Estimates for ideal, clean interfaces

- Fm-3m Pt(111) on P63mc CdS(0001)A: estimated r2SCAN+rVV10 (remark: this method failed a lab check: work of separation) interfacial work of separation 1.81 J/m2